compound	symmetry	functional	lowest energy among non-FM spin configurations, referenced to FM [meV per magnetic atom]
IrSe2	Pnnm	ML-r2SCAN+rVV10	-1